| Crystal | Symmetry | Theory | Estimated Eg [eV] |
|---|---|---|---|
| ordered Al1.5Ga0.5N | R-3m | ML-r²SCAN | 0.00 |